Surrogate-model predictions

HoHg(100) on a LuIr<sub>2</sub>(111) substrate by estimated r²SCAN+rVV10 → work of separation 3.93 J m⁻²
Ni<sub>2</sub>In<sub>3</sub>(0001) on a PrH<sub>2</sub>(111) substrate by estimated r²SCAN+rVV10 → work of separation 1.41 J m⁻²